Note: every value here is a machine-learned estimate of the named method's result; none was calculated or measured. Some random noise has been added.

Using ML-estimated HSE06, we find that the defect-pair binding energy for a pair of adjacent defects in GaP comprising substitutional Sb on the P site and a single Cu interstitial (remark: all defects neutral) is 0.46 eV.
Here the neutral binding energy (referenced to the two isolated neutral defects, positive if pairing is favoured) for Mn substituting for In and Pt on the In sublattice on neighbouring sites in In2O3 is given by ML-estimated HSE06 as about -0.1 eV.
The short answer is that the ML-estimated HSE06 defect binding energy (pair and separate parts all uncharged, positive means bound) for La at a site normally held by Sn with substitutional Se on the O site as its nearest neighbour in SnO2 (P42/mnm) is -0.1 eV.
If you need the relaxed adhesion energy (work per area to split the interface, minimized over which surface keeps the impurity) for FeB-type TiSi(001) covered first with 1.1e15 atoms/cm² of C and then with Al3Sc(111) (remark: not checked against measurements), ML-estimated r2SCAN gives about 2.1 J/m².
The table lists the ML-estimated HSE06 binding energy (neutral pair relative to its separate neutral parts, positive if bound) for an extra Ru atom between lattice sites adjacent to the Ta_i defect in SrTiO3 as 1.6 eV.
The table lists the ML-estimated HSE06 binding energy (cost of moving the two defects far apart, all species neutral) for Ta at an interstitial site next to Na substituting for Zr in Hf0.5Zr0.5O2 in hafnia's polar orthorhombic form, with Hf and Zr in alternate (001) planes as 9.52 eV.
Evaluating the binding energy for a complex of substitutional La on the Zn site and one Cl atom in an interstitial position at nearest-neighbour separation in ZnTe (F-43m) (remark: all defects neutral) with ML-estimated HSE06 gives 3.0 eV.
As for Au at an interstitial site at the interface between Hf2Cu and Si(001) (remark: an idealized interface), the bulk-to-interface transfer energy (dopant energy at the best interface site minus that in the semiconductor) with ML-estimated r2SCAN comes out at -3.4 eV.
